Estimated by a model fitted to DFT

zincblende GeSi, vacancy-carbon pair (VSi–CGe), alloy with ordered site occupancy by ML-predicted HSE06 → binding energy Eb for C_Ge^0 + Vac_Si^0 → (C_Ge-Vac_Si)^0 (energy cost of separating the pair) 0.29 eV